ML-r2SCAN meta-GGA gives CuNiAs (space group Pnma) a volume per atom of 13.3 Å^3/atom.